Rough figures, taken from calculations and perturbed at random.

When indium substituted for germanium or silicon at the interface of Si0.5Ge0.5 grown on Si(110) (1.19×10¹⁴ per cm²) (remark: the alloy is an ordered stand-in) is treated with approximate hybrid DFT (HSE06), the ΔE_seg (bulk Si → interface) is -0.29 eV.
Going by approximate hybrid DFT (HSE06), the E_bind (F_O⁻¹ + Si_La⁻¹ + 3 e⁻ -> (F_O-Si_La)⁻⁵, positive if bound) for silicon at the lanthanum position complexed with fluorine at the oxygen position in hexagonal La2O3 (P-3m1) (remark: some electrons of F_O–Si_La(-5) may be the host's own; F_O–Si_La(-5) may not be converged; the host may rearrange around F_O–Si_La(-5)) should be about 2.79 eV.
Evaluating the metastable (+4/+3) transition level above the valence band for germanium at the zirconium position complexed with chlorine at the oxygen position in baddeleyite (ZrO2) with approximate DFT (r2SCAN) gives -0.37 eV.
Within approximate r2SCAN with HSE06 band edges, the p-SBH for the WC/Si(110) contact (remark: this method failed its lab check) comes to about 0.40 eV.
Estimated (+1/0) donor level above the valence band for Ga on Si's site next to Ga on Si's site in α-quartz SiO2 (P3221) (remark: the host may rearrange around Ga_Si–Ga_Si(+1)) (approximate hybrid DFT (HSE06)): about 0.40 eV.
The value we adopt for the approximate DFT (r2SCAN) segregation energy from bulk Al0.25Ga0.75As of Te in place of As at the interface of Al0.25Ga0.75As on GaAs(001) (0.78×10¹⁴ per cm²) is about -0.04 eV.
Within the approximate HSE06 + SOC approximation, the barrier height for electrons going from In0.6875Al0.3125As0.875P0.125 to In0.9375Al0.0625As0.25P0.75 for the In0.6875Al0.3125As0.875P0.125/In0.9375Al0.0625As0.25P0.75 heterojunction on a (001) GaSb substrate takes the value 0.21 eV.
Estimated segregation energy from bulk Si0.75Ge0.25 for indium substituted for germanium or silicon at the interface of Si0.75Ge0.25 grown on Si(110) (1.19×10¹⁴ per cm²) (remark: the alloy is an ordered stand-in) (approximate hybrid DFT (HSE06)): about -0.01 eV.
For the barrier height for electrons going from CdBr2 to ScOBr of the ScOBr/CdBr2 vdW heterojunction, approximate r2SCAN+rVV10 with HSE06 band edges yields about 0.30 eV.
Question: For Ca migration by the interstitial mechanism in ZnSe (F-43m, zinc-blende, charge +2), what is the three-dimensional migration energy in approximate DFT (r2SCAN)? Answer: 1.08 eV.
For bismuth substituted for germanium or silicon at the interface of Si0.75Ge0.25 grown on Si(110) (1.19×10¹⁴ per cm²) (remark: the alloy is an ordered stand-in), the approximate DFT (r2SCAN) ΔE_seg (bulk Si → interface) is 0.04 eV.
We report the approximate hybrid DFT (HSE06) E_bind (Ga_Zr⁻¹ + Hf_Zr⁰ -> (Ga_Zr-Hf_Zr)⁻¹, positive if bound) for Ga on Zr's site next to Hf on Zr's site in monoclinic ZrO2 (P21/c) as -0.48 eV.
As for the molybdenum–vacancy pair moving on the rhodium sublattice in Rh, the solute-vacancy binding energy (positive = attractive) with approximate DFT (r2SCAN) comes out at about -0.05 eV.
The (-1/-2) double acceptor level above the valence band that approximate hybrid DFT (HSE06) assigns to As on Ga's site next to a vacancy of Ga in zinc-blende GaAs (F-43m) (remark: As_Ga–v_Ga can rearrange into a lower defect) is 0.90 eV.
Question: For the P impurity occupying Si site 1 in atomic plane 1 of an amorphous Ti0.62(Si,Ge)0.38 contact to Si0.5Ge0.5 (sample 3, neighbouring atoms: 3 Ti, 2 Ge and 1 Si), what is the ΦBn shift in approximate r2SCAN (VASP, unrelaxed)? Answer: about -0.10 eV.
For the (+6/+4) transition level below the conduction band for a vacant oxygen site complexed with sulfur at the oxygen position in β-Ga2O3 (C2/m) (remark: S_O–v_O(+6) may not be converged; the host may rearrange around S_O–v_O(+6)), the approximate hybrid DFT (HSE06) value is 4.16 eV.
At the approximate hybrid DFT (HSE06) level, the three-dimensional migration energy for migration of the arsenic interstitial in corundum Al2O3 (R-3c, +5 charge state) (remark: r2SCAN's barrier changed by +0.56 eV from the smaller supercell to the larger, so it may not be converged in the cell's size) is 4.4 eV.
